ML-DFT-r2SCAN predicts that hexagonal LaFe₃Cu₂ (space group P6/mmm) has a Re(ε) at 633 nm of -4. ML-DFT-r2SCAN predicts that rhombohedral Sn₂AsTe (space group R3̄m) has a Re(ε) at 633 nm of -16. ML-DFT-r2SCAN predicts that monoclinic Cu₅Al (space group C2/m) has a Re(ε) at 633 nm of -14. ML-DFT-r2SCAN predicts that orthorhombic La₈Ga (space group Cmm2) has a Re(ε) at 633 nm of -17.